{"formula": "K3SrPu2O9", "sg": "Cm", "xc": "ML-r2SCAN meta-GGA", "electron effective mass m* [m0]": 7.6}
{"formula": "K2RbAc3Cu3O9", "sg": "C2/m", "xc": "ML-r2SCAN meta-GGA", "electron effective mass m* [m0]": 1.87}
{"formula": "Na2LiTlI4", "sg": "P2/m", "xc": "ML-r2SCAN+rVV10", "electron effective mass m* [m0]": 0.53}
{"formula": "AgMgPO4", "sg": "Cmcm", "xc": "ML-r2SCAN meta-GGA", "electron effective mass m* [m0]": 0.45}
{"formula": "TlCeTe2", "sg": "R-3m", "xc": "ML-r2SCAN+rVV10", "electron effective mass m* [m0]": 15.2}
{"formula": "K2LiCdBr5", "sg": "P-1", "xc": "ML-r2SCAN+rVV10", "electron effective mass m* [m0]": 0.47}
{"formula": "K3BaMnAl2H13", "sg": "P-1", "xc": "ML-r2SCAN meta-GGA", "electron effective mass m* [m0]": 2.35}
{"formula": "Sr4PbCl10", "sg": "I4/m", "xc": "ML-r2SCAN+rVV10", "electron effective mass m* [m0]": 1.62}